Machine-learning estimates, not calculations

Formula  Theory  Remark  Result
K(110)/MoN(10−10) stack  ML-r2SCAN+rVV10  this method has passed no lab check, and failed one on pairs that react  work of interfacial separation per unit area 1.04 J/m²
Pt(111)/ReB2(11−20) stack  ML-r2SCAN+rVV10  this method has passed no lab check, and failed one on pairs that react  work of interfacial separation per unit area 4.84 J/m²
Fm-3m ScSe(100) on I-4 Cu2ZnSnS4(100)  ML-r2SCAN+rVV10  this method failed a lab check: work of separation  interface separation energy 1.28 J/m²
R3m NiS(11-20) on Pnma ZrGe(010)  ML-r2SCAN+rVV10  -  interface separation energy 2.14 J/m²
Hf5Si3(0001) (P63/mcm) on a WSi2(110) (I4/mmm) substrate  ML-r2SCAN+rVV10  -  interface separation energy 3.84 J/m²
TaTe2(20-1) (C2/m) on a CuBSe2(110) (I-42d) substrate  ML-r2SCAN+rVV10  this method failed a lab check: work of separation  interface separation energy 0.29 J/m²
P-3m1 Co2AlSi2(11-20) on Pnma Pt2Ge3(100)  ML-r2SCAN+rVV10  -  interface separation energy 2.74 J/m²
ZrO2(100) (Pca21) on a Lu2WO6(101) (P2/c) substrate  ML-r2SCAN+rVV10  -  interface separation energy 2.1 J/m²
HfW2(100) (Fd-3m) on a Fe2B(001) (I4/mcm) substrate  ML-r2SCAN+rVV10  -  interface separation energy 5.33 J/m²
SrS2(112) (I4/mcm) on a SrHfO3(010) (Pnma) substrate  ML-r2SCAN+rVV10  -  interface separation energy 1.19 J/m²
Ce(111)/NiSi(011) stack  ML-r2SCAN+rVV10  this method has passed no lab check, and failed one on pairs that react  work of interfacial separation per unit area 3.34 J/m²
AuZn(110) (Pm-3m) on a PdSi(101) (Pnma) substrate  ML-r2SCAN+rVV10  -  interface separation energy 2.33 J/m²
Pm-3m ScRh3(110) on Pnma SrNbO3(010)  ML-r2SCAN+rVV10  -  interface separation energy 3.1 J/m²
RbErO2(0001) (R-3m) on a Ba2NF(0001) (R-3m) substrate  ML-r2SCAN+rVV10  -  interface separation energy 0.17 J/m²
TiIr3(111) (Pm-3m) on a Ti3AlC2(0001) (P63/mmc) substrate  ML-r2SCAN+rVV10  -  interface separation energy 5.71 J/m²
Im-3m Mo(100) on P63/mmc Ti3SiC2(10-12)  ML-r2SCAN+rVV10  -  interface separation energy 4.6 J/m²